Surrogate-model predictions for materials that may not exist (not calculations)

Within ML-r2SCAN meta-GGA, AgZnGaSe3 (Cm) is found to have a Poisson's ratio ν of 0.34.
Mn2Tl21Hg6Te6Pt (Cmc21) was studied in ML-r2SCAN+rVV10, where its Poisson's ratio ν equals 0.34.
Sr₆In₂SnBi₄Te₇ (C2/m, No. 12) was studied in ML-r2SCAN+rVV10, where its Poisson's ratio ν equals 0.25.
Ac₂Y₃Co₂Bi₃Ir₂₀ (Cmc2₁, No. 36) was studied in ML-r2SCAN meta-GGA, where its Poisson's ratio ν equals 0.33.
HgSO₄ (Pmn2₁, No. 31) was studied in ML-r2SCAN meta-GGA, where its Poisson's ratio ν equals 0.36.
TcPd₅ (C2/m, No. 12) was studied in ML-r2SCAN meta-GGA, where its Poisson's ratio ν equals 0.34.
Within ML-r2SCAN meta-GGA, SmCu₂Ge₂ (I4/mmm, No. 139) is found to have a Poisson's ratio ν of 0.26.
V₂CoIr₅ (Amm2, No. 38) was studied in ML-r2SCAN meta-GGA, where its Poisson's ratio ν equals 0.26.
Within ML-r2SCAN+rVV10, HfSeTe (P6₃mc, No. 186) is found to have a Poisson's ratio ν of 0.22.
Within ML-r2SCAN+rVV10, SrPr₂Se₄ (I4̄2d, No. 122) is found to have a Poisson's ratio ν of 0.27.
Within ML-r2SCAN+rVV10, Ac₃In₆Te₆S₈ (R3̄m, No. 166) is found to have a Poisson's ratio ν of 0.32.
CuGe5Te4 (P42/mnm) was studied in ML-r2SCAN+rVV10, where its Poisson's ratio ν equals 0.27.